ML estimates for materials that may not exist (not simulated directly):

[ML-DFT-HSE06] double perovskite Ba₂CaO₆Te(111) slab, from the bulk band edges: ionization potential (IP) = 4.10 eV
[ML-DFT-HSE06] Cd₃Fr₆Sb₂Se₉ [P2, monoclinic], selenium on the antimony site (remark: further charges may be stable): (0/+) CTL above the VBM = 0.82 eV
[ML-r2SCAN with hybrid band edges] film of a-Y₀.₈Si₀.₂O₁.₆ on monolayer MoTe₂ (remark: a learned potential made the glass; this method failed a lab check): conduction band discontinuity (Y₀.₈Si₀.₂O₁.₆ relative to MoTe₂) = 2.83 eV
[ML-r2SCAN with HSE06 band edges] TiGa₃/GaN(0001) (remark: this method failed a lab check): electron barrier height = 0.56 eV
[ML-r2SCAN+rVV10] LiRbSe₃U [Cmcm, orthorhombic]: me* = 5.9 m₀
[ML-r2SCAN+rVV10 with HSE06 band edges] film of BiSe₂(100) on SnO₂(100), coincidence cell 3: valence-band offset (BiSe₂ minus SnO₂) = 2.82 eV
[ML-RPBE] Ag₂GaLa(110) slab [Fm-3m, cubic]: RPBE-calculated sulfur adsorption energy ΔE_S* = -2.41 eV
[ML-HSE06 + SOC] interface of AlP with In₀.₁₈₇₅Ga₀.₈₁₂₅As₀.₈₁₂₅P₀.₁₈₇₅ grown on GaP(001) (remark: this method failed a lab check): valence-band offset (AlP minus In₀.₁₈₇₅Ga₀.₈₁₂₅As₀.₈₁₂₅P₀.₁₈₇₅) = -1.29 eV
[ML-r2SCAN with HSE06 band edges] Ti₅Sn₃/Ge(110) (remark: this method failed a lab check): electron barrier height = 0.55 eV
[an ML model of a dielectric-dependent hybrid + SOC] β-Al1.5In0.5O3/β-Al0.5Ga1.5O3 on β-Al0.25Ga1.75O3(010) (remark: this method failed a lab check): valence-band offset (β-Al₁.₅In₀.₅O₃ minus β-Al₀.₅Ga₁.₅O₃) = -0.31 eV
[ML-DFT-r2SCAN] MgRh₃Zr₂(113) slab [P4/mmm, tetragonal]: work function = 3.80 eV
[ML-DFT-r2SCAN] F₄SrZn [I4₁/a, tetragonal], Sr–Zn antisite pair, charge: 0: defect formation energy E_form of a closely spaced antisite pair = 1.41 eV
[ML-DFT-r2SCAN] MgMo [Pmma, orthorhombic]: shear modulus = 49 GPa
[ML-HSEsol] Fe2Si3Hg3Se11S2 [P21/c] (remark: without LO-TO splitting): highest Γ-point phonon frequency = 545 1/cm
[ML-r2SCAN+U] CuO₆V₂ [P-1, triclinic], at 300 K: isotopically pure lattice thermal conductivity = 5.0 W/m-K
[ML-r2SCAN+rVV10 with HSE06 band edges] Cd(0001) on a Sc₂O₃(110) substrate: electron barrier height = 2.18 eV